Estimates, from a fitted model

ML-estimated Debye temperature θ_D [kelvin]
NbRh2Si2 | 402
LaCrFeP2 (I4/mmm) | 384
O4GaMn2 | 503
P5Pt2O12 | 289
Nb3GaS6 | 328
ScSbTe | 270
Mn0.6Ge0.4RhBi3 | 125
SrSiP | 351
HfNbTiCeZr | 192
BRh2 | 371
CaInTe2 | 183
YAl3Si | 409
BaRu2P2 | 322
ZrNiTe3 | 191
SbNb2 | 301
Rh2Fe | 413